Machine-learning estimates, not calculations

[ML-estimated HSE06] diamond cubic Si (Fd-3m), Ge on Si's site next to a vacancy of Si: binding energy of the neutral pair = 0.43 eV
[estimated HSE06] tungstenite (WS2) (P63/mmc), 1NN complex of Se occupying one S site with the Ag_W substitutional defect: fixed-charge binding energy (q = -1) = 0.1 eV
[ML-estimated HSE06] rock-salt MgO, complex of Cl on the O site and a H atom at an interstitial site: charge-neutral pair binding energy = 3.16 eV
[ML-HSE06] Si2N2O (Cmc21), B at a Si site paired with Ti in place of one Si atom: association energy for B_Si(0) + Ti_Si(0) → B_Si–Ti_Si(0) = 0.39 eV
[ML-predicted HSE06] crystalline InGaZnO4, with Ga and Zn ordered in rows, W occupying one Ga site in the first coordination shell of the S_O substitutional defect: binding energy (positive if they attract) (S_O(0) + W_Ga(+1) → S_O–W_Ga(+1)) = 0.06 eV
[ML-predicted HSE06] α-Al2O3, Zr substituting for Al directly beside Y substituting for Al: fixed-charge binding energy for Y_Al(0) + Zr_Al(0) → Y_Al–Zr_Al(0) = 0.36 eV
[ML-HSE06] SiGe, ordered as zinc blende (the real alloy is random), Lu on Ge's site next to N on Si's site: binding energy in the neutral charge state = 1.91 eV
[ML-estimated HSE06] zinc-blende GaAs, Se_As-Cr_i pair: defect-pair binding energy for Se_As(+1) + Cr_i(0) + e⁻ → Se_As–Cr_i(0) = 0.22 eV
[surrogate HSE06] ceria (CeO2) (Fm-3m), Sn on Ce's site next to W on Ce's site: binding energy (positive if they attract) (between neutral defects) = 0.25 eV
[ML-estimated HSE06] bulk 2H-MoS2, Zn occupying one Mo site and the O-on-S substitution on neighbouring sites: binding energy (positive if they attract) (O_S(0) + Zn_Mo(-2) → O_S–Zn_Mo(-2)) = 0.27 eV
[ML-HSE06] rutile TiO2, Si atom occupying a Ti site beside a Nb_Ti substitution: fixed-charge binding energy for Nb_Ti(0) + Si_Ti(0) → Nb_Ti–Si_Ti(0) = 0.01 eV
[ML-predicted HSE06] bixbyite In2O3, nearest-neighbor pair of a Na_i interstitial and substitutional F on the O sublattice: pair binding energy at total charge +2 = -0.33 eV
[ML-HSE06] wurtzite ZnO (P63mc), nearest-neighbor pair of interstitial H and interstitial Fe: binding energy of the pair in charge state +1 = 0.25 eV
[estimated HSE06] c-BN, Cd-on-B substitution in the first coordination shell of the Ga_B substitutional defect: complex binding energy with E_F at mid-gap = -0.35 eV
[ML-predicted HSE06] wurtzite AlN, C occupying one Al site and Fe occupying one Al site on neighbouring sites: pair binding energy at total charge -1 = 0.84 eV
[ML-HSE06] wurtzite GaN, complex of a Si_Ga substitution and a V_N vacancy: binding energy (attraction positive) for Si_Ga(+1) + v_N(+1) → Si_Ga–v_N(+2) = -0.93 eV
[ML-HSE06] 2H-WSe2 (P63/mmc), O on the Se sublattice and Ta occupying one W site side by side: equilibrium binding energy at mid-gap = 0.27 eV
[estimated HSE06] rhombohedral LaAlO3, complex of substitutional gallium on the oxygen sublattice and substitutional strontium on the lanthanum sublattice: binding energy (positive if they attract) (Ga_O(+3) + Sr_La(-1) → Ga_O–Sr_La(+2)) = 0.71 eV
[ML-predicted HSE06] 4H-SiC, Bi_Si substitutional defect directly beside N at an interstitial site: binding energy (positive if they attract) (Fermi level at mid-gap) = 0.41 eV
[ML-predicted HSE06] wurtzite BeO, complex of N replacing an O atom and a Cr_i interstitial: binding energy of the neutral pair = 4.83 eV
[estimated HSE06] germanium, Zn_Ge-Zn_Ge complex: binding energy (positive if they attract) (Zn_Ge(-2) + Zn_Ge(-2) + 2 h⁺ → Zn_Ge–Zn_Ge(-2)) = -0.26 eV
[ML-HSE06] cubic Sc2O3 (Ia-3), Se replacing an O atom next to interstitial H: binding energy (positive if they attract) (between neutral defects) = 0.45 eV
[ML-HSE06] zinc-blende ZnSe (F-43m), F substituting for Se paired with Ga substituting for Zn at nearest-neighbour distance: binding energy for all-neutral constituents = 1.38 eV
[estimated HSE06] cubic InP (F-43m), Mg-on-In substitution next to the F-on-P substitution: fixed-charge binding energy (q = -1) = 0.69 eV